Formula, Method, Remark, Result
Al0.75Ga0.25Sb/In0.4375Ga0.5625As0.0625P0.4375Sb0.5 on InP(001), ML-HSE06 + SOC, this method failed a lab check, E_c(In0.4375Ga0.5625As0.0625P0.4375Sb0.5) - E_c(Al0.75Ga0.25Sb) -0.36 eV
"Ge/ZnSSe (Se fraction 0.6875) heterojunction, pseudomorphic on GaAs(001)", ML-HSE06 + SOC, this method failed a lab check, E_c(ZnS0.3125Se0.6875) - E_c(Ge) 0.09 eV